# Values estimated by a neural network for known or invented materials (not calculations)

## hexagonal K₂GeF₆(101̄1) surface in P6₃mc
ML-r²SCAN results
surface energy: 0.27 J/m²

## tetragonal Ag₂AuTaTe₄(211) surface in P4̄2m
ML-r²SCAN+rVV10 results
surface energy: 0.53 J/m²

## orthorhombic CdSiSe₂S(021) surface in C222₁
ML-r²SCAN results
surface energy: 0.34 J/m²

## hexagonal Zr₅Zn₃(0001) surface in P6₃/mcm
ML-DFT-LDA results
surface energy: 1.86 J/m²

## tetragonal LuAcCo₂C₂(110) surface in P4̄m2
ML-r²SCAN results
surface energy: 1.54 J/m²

## cubic Fr₂AgBiCl₆(110) surface in Fm3̄m
ML-r²SCAN+rVV10 results
surface energy: 0.31 J/m²

## Zr2Se2S in Immm, (120) surface
ML-r²SCAN results
surface energy: 0.47 J/m²

## trigonal ordered NaSe₀.₅S₀.₅(101̄5) surface in P3̄m1
ML-r²SCAN+rVV10 results
surface energy: 0.41 J/m²